BaPbO3 (Pnma), (100) surface, from the bulk band edges
functional: ML-r²SCAN
E<sub>vac</sub> − E<sub>VBM</sub>: 6.35 eV